Y3Si (Cm), (010) surface
functional: ML-r2SCAN+rVV10
WF: 3.12 eV

LiAgO2 (#90)
functional: ML-r2SCAN
predicted electronic band gap: 1.25 eV

In0.125Al0.4375Ga0.4375Sb/Al0.3125Ga0.6875Sb on InP(001)
functional: ML-HSE06+SOC
remark: this method failed a lab check
barrier height for electrons going from In0.125Al0.4375Ga0.4375Sb to Al0.3125Ga0.6875Sb: 0.02 eV

CaGdAl4 (#65), (130) slab
functional: ML-r2SCAN
γ_surf: 1.09 J m-2

Ca3Pd2O6 (#15)
functional: ML-r2SCAN
high-frequency relative permittivity: 5.39

CaCrSb (#189)
functional: ML-HSE06
predicted electronic band gap: 0.09 eV

W (#194), Y in dilute solid solution
functional: ML-r2SCAN
E_sol relative to the pure solute element: 3.10 eV

melt-quenched amorphous In0.7W0.3O1.95
functional: ML-r2SCAN+rVV10
remark: a learned potential made the glass
density ρ: 6.88 g/cm³

orthorhombic Ca3SiO(110) on top of tetragonal Sm2O2Te(102)
functional: ML-r2SCAN+rVV10 with HSE06 band edges
remark: 4f levels left out
barrier height for holes going from Ca3SiO to Sm2O2Te: 1.92 eV

V2Ti2O9 (#14), O interstitial (O_{i}), in the growth that favours it most
functional: ML-r2SCAN with HSE06 band edges
remark: further charges may be stable
defect formation enthalpy with the Fermi energy at midgap: 2.17 eV

BaSrY2S5 (#58), temperature: 300
functional: ML-r2SCAN+rVV10
average lattice thermal conductivity κ_L at 300 K without isotope scattering (Boltzmann transport equation, r2SCAN): 2.30 W/m-K

melt-quenched amorphous As25S17Se49Si9
functional: ML-r2SCAN+D3
remark: a learned potential made the glass
energy of formation: -0.15 eV per atom

InSb0.5As0.5/In0.3125Ga0.6875As0.1875Sb0.8125 heterojunction, strained to GaSb (001)
functional: ML-HSE06+SOC
remark: this method failed a lab check
barrier height for electrons going from InAs0.5Sb0.5 to In0.3125Ga0.6875As0.1875Sb0.8125: 0.30 eV

NiF2 (#205), (111) slab
functional: ML-r2SCAN
ionization potential (IP): 7.40 eV

a-SiO2 with a Co3Ag overlayer
functional: ML-r2SCAN
remark: a learned potential made the glass; this method failed a lab check
effective work function (EWF): 3.92 eV

Al0.375In0.625As/Al0.3125Ga0.6875P0.125Sb0.875 heterojunction, strained to In0.875Al0.125P (001)
functional: ML-HSE06+SOC
remark: this method failed a lab check
barrier height for electrons going from In0.625Al0.375As to Al0.3125Ga0.6875P0.125Sb0.875: 0.54 eV

melt-quenched amorphous Si0.74Zr0.26OxNy (N/(N+O) = 0.29)
functional: ML-r2SCAN+rVV10
remark: a learned potential made the glass
density ρ: 3.31 g/cm³

V3Pd on β-Ga2O3(100)
functional: ML-r2SCAN
areal energy density of the interface: -0.17 J m-2

LaScO3/Pb0.5Ca0.5SnO3 heterojunction, strained to KTaO3 (001)
functional: an ML model of a dielectric-dependent hybrid+SOC
remark: this method failed a lab check
barrier height for holes going from LaScO3 to Ca0.5Pb0.5SnO3: -0.71 eV

tetragonal PrOBr(001) on top of cubic SnTe(111)
functional: ML-r2SCAN+rVV10 with HSE06 band edges
remark: 4f levels left out
barrier height for holes going from PrOBr to SnTe: -3.86 eV

Rb4CaBr6 (R-3c), (11-26) surface
functional: ML-r2SCAN+rVV10
γ_surf: 0.28 J m-2

C4H16N2O8S2Zn (C2/m)
functional: ML-HSE06
predicted electronic band gap: 6.87 eV

IrSi15C16 (#8), (010) slab
functional: ML-r2SCAN
γ_surf: 2.56 J m-2

Ba2Th3N4 (#164), Th–N antisite pair, charge: 0
functional: ML-r2SCAN
site-exchange energy for two neighboring atoms: 6.39 eV

Zr2N (#136), (301) slab
functional: ML-r2SCAN
γ_surf: 2.28 J m-2

LaB2 (#74), B–La antisite pair, charge: 0
functional: ML-r2SCAN
site-exchange energy for two neighboring atoms: 7.48 eV

melt-quenched amorphous Si0.95Mg0.05OxNy (N/(N+O) = 0.55)
functional: ML-r2SCAN+rVV10
remark: a learned potential made the glass
formation energy E_f: -1.82 eV per atom

melt-quenched amorphous In0.57Si0.22Ga0.13Al0.08O1.61
functional: ML-r2SCAN+rVV10
remark: a learned potential made the glass
formation energy E_f: -2.21 eV per atom

Na2AlHfO3N (#31)
functional: ML-r2SCAN
CBM effective mass: 0.50 m_0

InGaS3 (2L)
functional: ML-r2SCAN+rVV10
remark: this method failed a lab check
work of adhesion (W_ad): 0.259 J m-2

Y(0001) deposited on ruthenium diboride-structured RuB2(110)
functional: ML-r2SCAN+rVV10
remark: this method failed a lab check
separation work: 4.06 J m-2

β-Ga1.25Al0.75O3/β-In0.5Al1.5O3 heterojunction, strained to β-Ga2O3 (001)
functional: an ML model of a dielectric-dependent hybrid+SOC
remark: this method failed a lab check
barrier height for electrons going from β-Al0.75Ga1.25O3 to β-Al1.5In0.5O3: 0.18 eV